ML-r²SCAN+rVV10 with HSE06 band edges predicts that the HgCdTe2 (100) (P-4m2) [zincblende (110)]/ZrO2 (11-1) (P2_1/c) interface has a valence band offset ΔE_v (positive if lower in ZrO2) of 2.89 eV. ML-r²SCAN+rVV10 with HSE06 band edges predicts that the ZrO2 (110) (Pca2_1)/CaSe (100) (Fm-3m) interface has a valence band offset ΔE_v (positive if lower in CaSe) of -2.59 eV. ML-r²SCAN+rVV10 with HSE06 band edges gives the MoS2 (0001) (R3m)/Ca3WO6 (001) (P2_1/c) interface a valence band offset ΔE_v (positive if lower in Ca3WO6) of 1.08 eV. ML-r²SCAN+rVV10 with HSE06 band edges gives the GdScO3 (100) (Pnma)/Ge (100) (Fd-3m) interface, lattice match 4 (remark: 4f levels left out) a valence band offset ΔE_v (positive if lower in Ge) of -3.69 eV. ML-r²SCAN+rVV10 with HSE06 band edges predicts that the MgAl2O4 (110) (Fd-3m)/SrH2 (100) (Pnma) interface has a valence band offset ΔE_v (positive if lower in SrH2) of -1.86 eV. ML-r²SCAN+rVV10 with HSE06 band edges gives the KZnF3 (100) (Pm-3m)/Ge (110) (Fd-3m) interface, lattice match 2 a valence band offset ΔE_v (positive if lower in Ge) of -3.64 eV. ML-r²SCAN+rVV10 with HSE06 band edges gives the Al2O3 (0001) (R-3c)/Mg3Sb2 (0001) (P-3m1) interface, lattice match 3 a valence band offset ΔE_v (positive if lower in Mg3Sb2) of -4.73 eV. ML-r²SCAN+rVV10 with HSE06 band edges predicts that Pm-3m KMgF3(100) on P42/mnm PtSe2(100) has a valence band offset ΔE_v (positive if lower in PtSe2) of -3.25 eV. ML-r²SCAN+rVV10 with HSE06 band edges predicts that the CaZn2As2 (0001) (P-3m1)/CaZrO3 (100) (Pnma) interface has a valence band offset ΔE_v (positive if lower in CaZrO3) of 3.81 eV. ML-r²SCAN+rVV10 with HSE06 band edges gives the InPS4 (100) (I-4)/BaSrTi2O6 (110) (I4mm) [perovskite (100)] interface a valence band offset ΔE_v (positive if lower in BaSrTi2O6) of -0.75 eV. ML-r²SCAN+rVV10 with HSE06 band edges gives the La2SiO5 (010) (P2_1/c)/SrAl4O7 (100) (C2/c) interface a valence band offset ΔE_v (positive if lower in SrAl4O7) of 0.20 eV. ML-r²SCAN+rVV10 with HSE06 band edges predicts that the LiCl (100) (Fm-3m)/Ge (111) (Fd-3m) interface, lattice match 2 has a valence band offset ΔE_v (positive if lower in Ge) of -3.67 eV. ML-r²SCAN+rVV10 with HSE06 band edges gives F-43m ZnTe(110) on I-42m Cu2HgSiTe4(110) a valence band offset ΔE_v (positive if lower in Cu2HgSiTe4) of -0.22 eV. ML-r²SCAN+rVV10 with HSE06 band edges predicts that the ZnS (110) (F-43m)/Tm2O3 (110) (Ia-3) interface (remark: 4f levels left out) has a valence band offset ΔE_v (positive if lower in Tm2O3) of 1.76 eV. ML-r²SCAN+rVV10 with HSE06 band edges predicts that the ZnTe (110) (F-43m)/LaAsTe (101) (Pnma) interface has a valence band offset ΔE_v (positive if lower in LaAsTe) of -0.53 eV. ML-r²SCAN+rVV10 with HSE06 band edges predicts that the ScN (100) (Fm-3m)/CuGaSe2 (110) (I-42d) interface has a valence band offset ΔE_v (positive if lower in CuGaSe2) of -0.15 eV.